Machine-learning estimates, not calculations

Q: What does surrogate r2SCAN+rVV10 give for Pm-3m YPd3(110) on Ibam Na3AgO2(110) (remark: this method failed a lab check: work of separation)?
A: The work of separation is 1.58 J/m².

Q: What does surrogate r2SCAN+rVV10 give for tetragonal Sn (100) with an α-V₂C (111) overlayer?
A: The work of separation is 2.83 J/m².

Q: What does surrogate r2SCAN+rVV10 give for half-Heusler YPtSb (110) with a CsCl-type NdZn (111) overlayer (remark: this method failed a lab check: work of separation)?
A: The work of separation is 2.07 J/m².

Q: What does surrogate r2SCAN+rVV10 give for Cu3Au(111) on CaF2(110) (fluorite structure) (remark: this method failed a lab check: a work of adhesion's change between two substrates)?
A: The work of separation is 0.55 J/m².

Q: What does surrogate r2SCAN+rVV10 give for tetragonal NdOBr (001) with a cubic SrHg (100) overlayer (remark: this method failed a lab check: work of separation)?
A: The work of separation is 0.66 J/m².

Task: estimate the surrogate r2SCAN+rVV10 result for the Y (0001)–TaN (001) (rock salt type) interface (remark: this method has passed no lab check, and failed one on pairs that react).
Answer: work of separation 2.73 J/m²

Q: What does surrogate r2SCAN+rVV10 give for CaCu5-type ThIr₅ (0001) with a hexagonal Re (0001) overlayer?
A: The work of separation is 5.93 J/m².

Task: estimate the surrogate r2SCAN+rVV10 result for orthorhombic ZnSb (001) with an orthorhombic Cu₂SnTe₃ (101) overlayer (remark: this method failed a lab check: work of separation).
Answer: work of separation 0.7 J/m²

Task: estimate the surrogate r2SCAN+rVV10 result for hexagonal HfB₂ (10-11) with a monoclinic Ni₃Sn₄ (20-1) overlayer.
Answer: work of separation 2.66 J/m²

Q: What does surrogate r2SCAN+rVV10 give for rhombohedral Ge₄As₂Te₇ (0001) with a L12 HfIr₃ (111) overlayer (remark: this method failed a lab check: work of separation)?
A: The work of separation is 1.9 J/m².

Q: What does surrogate r2SCAN+rVV10 give for the Rh (001)–calcite-structured MgCO₃ (10−14) interface (remark: this method failed a lab check: a work of adhesion's change between two substrates)?
A: The work of separation is 0.71 J/m².

Task: estimate the surrogate r2SCAN+rVV10 result for monoclinic Te₂O₅ (001) with a tetragonal Pt₃Ge (211) overlayer (remark: this method failed a lab check: work of separation).
Answer: work of separation 0.96 J/m²

Task: estimate the surrogate r2SCAN+rVV10 result for trigonal SrMg₂As₂ (0001) with a rhombohedral ZnTiO₃ (0001) overlayer.
Answer: work of separation 1.53 J/m²

Q: What does surrogate r2SCAN+rVV10 give for cubic SiC₂N₄ (100) with a trigonal ZrTe₂ (0001) overlayer (remark: this method failed a lab check: work of separation)?
A: The work of separation is 0.2 J/m².

Task: estimate the surrogate r2SCAN+rVV10 result for I-42d AgAlTe2(101) on P-4m2 InGaSb2(100) [zincblende (110)].
Answer: work of separation 0.55 J/m²

Task: estimate the surrogate r2SCAN+rVV10 result for chalcopyrite CuInTe₂ (001) with a fcc Ni (110) overlayer (remark: this method failed a lab check: work of separation).
Answer: work of separation 2.21 J/m²

Q: What does surrogate r2SCAN+rVV10 give for rhombohedral Ni₃C (10-14) with a tetragonal Ti₂N (110) overlayer?
A: The work of separation is 5.57 J/m².

Q: What does surrogate r2SCAN+rVV10 give for tetragonal PdS (101) with a cubic Si (110) overlayer?
A: The work of separation is 2.1 J/m².

Q: What does surrogate r2SCAN+rVV10 give for tetragonal Sn (110) with an orthorhombic NiGe (101) overlayer?
A: The work of separation is 2.01 J/m².

Task: estimate the surrogate r2SCAN+rVV10 result for hexagonal BaAgSb (10-10) with a hexagonal Yb₃Si₅ (10-11) overlayer (remark: this method failed a lab check: work of separation).
Answer: work of separation 0.98 J/m²

Q: What does surrogate r2SCAN+rVV10 give for tetragonal TiGa₃ (001) with a cubic ErSb (100) overlayer?
A: The work of separation is 1.66 J/m².

Task: estimate the surrogate r2SCAN+rVV10 result for Pm-3m LiTl(100) on Fm-3m Li2S(111) (remark: this method failed a lab check: work of separation).
Answer: work of separation 0.71 J/m²

Q: What does surrogate r2SCAN+rVV10 give for monoclinic LaVO₄ (010) with a tetragonal Ti₂N (111) overlayer (remark: this method failed a lab check: work of separation)?
A: The work of separation is 2.53 J/m².

Q: What does surrogate r2SCAN+rVV10 give for rock-salt LuN (100) with a cubic ZrN (100) overlayer (remark: this method failed a lab check: work of separation)?
A: The work of separation is 3.65 J/m².

Q: What does surrogate r2SCAN+rVV10 give for SiC (110) [F-43m] with a rhombohedral Ti₂O₃ (01-12) overlayer (remark: this method failed a lab check: work of separation)?
A: The work of separation is 2.35 J/m².

Q: What does surrogate r2SCAN+rVV10 give for tetragonal MnIr (110) with a C15 YRh₂ (111) overlayer?
A: The work of separation is 3.6 J/m².

Q: What does surrogate r2SCAN+rVV10 give for rhombohedral RbLuO₂ (0001) with an α2-Ti₃Al (0001) overlayer (remark: this method failed a lab check: work of separation)?
A: The work of separation is 0.48 J/m².

Task: estimate the surrogate r2SCAN+rVV10 result for orthorhombic Sr₃GeO (100) with a tetragonal InGaAs₂ (100) [zincblende (110)] overlayer.
Answer: work of separation 1.17 J/m²

Task: estimate the surrogate r2SCAN+rVV10 result for Mo(110) on PbO(001) (litharge structure) (remark: this method failed a lab check: a work of adhesion's change between two substrates).
Answer: work of separation 0.96 J/m²

Task: estimate the surrogate r2SCAN+rVV10 result for the NiAl (110)–β-NaFeO2-structured LiGaO₂ (100) interface (remark: this method failed a lab check: a work of adhesion's change between two substrates).
Answer: work of separation 1.89 J/m²

Q: What does surrogate r2SCAN+rVV10 give for P21/m Pt6Si5(001) on Fm-3m ThN(100)?
A: The work of separation is 2.99 J/m².

Task: estimate the surrogate r2SCAN+rVV10 result for Pm-3m TmTl(110) on F-43m GaP(110) (remark: this method failed a lab check: work of separation).
Answer: work of separation 1.9 J/m²